Output of a DFT surrogate for real and hypothetical materials (not calculations).

| crystal | space group | case | functional | remark | result |
|---|---|---|---|---|---|
| orthorhombic IrPtB$_{2}$ (102) | Pmma, No. 51 | - | ML-r2SCAN meta-GGA | - | surface energy σ 1.53 J/m² |
| orthorhombic ZrWMn (121) | Imma, No. 74 | - | ML-r2SCAN meta-GGA | - | electron work function 3.92 eV |
| junction between β-Al$_{1.25}$Ga$_{0.75}$O$_{3}$ and β-In$_{0.5}$Ga$_{1.5}$O$_{3}$, pseudomorphic on β-AlIn$_{0.25}$Ga$_{0.75}$O$_{3}$(001) | - | - | an ML model of a dielectric-dependent hybrid+SOC | this method failed a lab check | CBO (β-In$_{0.5}$Ga$_{1.5}$O$_{3}$ − β-Al$_{1.25}$Ga$_{0.75}$O$_{3}$) -1.49 eV |
| monoclinic Cd$_{3}$Se$_{2}$S | Cc, No. 9 | neutral V$_{S}$ center, S-rich | ML-r2SCAN meta-GGA | - | formation enthalpy 3.03 eV |
| orthorhombic SrMnGeO$_{4}$ (100) | Pnma, No. 62 | - | ML-r2SCAN+U+rVV10 | - | IP 3.93 eV |
| Ca3P2 | C2/m | - | ML-r2SCAN meta-GGA | without LO-TO splitting | maximum zone-center phonon frequency (no LO-TO splitting) 313 cm-1 |
| Al4Ga6Sb3As5P2 | R3m | Mg on Sb's site, in the growth that favours it most | ML-r2SCAN+rVV10 with HSE06 band edges | further charges may be stable | formation energy (E$_{F}$ = E$_{g}$/2) 1.41 eV |
| tetragonal Y$_{2}$TiWO$_{8}$ | I$\bar{4}$, No. 82 | - | ML-HSE06 hybrid DFT | - | estimated band-gap energy 4.71 eV |
| crystalline NiNbN2 on amorphous Al2O3 with 7 O/nm² between them | - | - | ML-r2SCAN meta-GGA | a learned potential made the glass; this method failed a lab check | effective workfunction Φ$_{eff}$ 5.78 eV |
| triclinic CaScGeI$_{4}$Cl$_{5}$ | P$\bar{1}$, No. 2 | - | ML-r2SCAN+rVV10 | - | effective mass (holes) 2.16 m_e |
| orthorhombic Sm$_{2}$FeCo$_{7}$Si$_{7}$Ir$_{10}$ (100) | Pmm2, No. 25 | - | ML-r2SCAN meta-GGA | - | H adsorption energy (r2SCAN) -0.91 eV |
| Al2AsP | P-4m2 | P on Al's site | ML-HSE06 hybrid DFT | further charges may be stable | acceptor level (0/-) above E$_{v}$ 2.06 eV |